## Sr2CuAg (P4/mmm)
ML-r²SCAN results
resistivity times mean free path: 12 ×10⁻¹⁶ Ω m²

## Li26YIn7Ag (P21/c)
ML-r²SCAN results
resistivity times mean free path: 27 ×10⁻¹⁶ Ω m²